# A fitted model's guesses for materials that may not exist

Calculations on a neutral vacant Mg site in MgIn<sub>2</sub>P<sub>2</sub> (P6<sub>3</sub>/mmc, No. 194) (Mg-rich chemical potentials) with ML-r²SCAN+rVV10 yield an E<sub>f</sub> of 1.98 eV.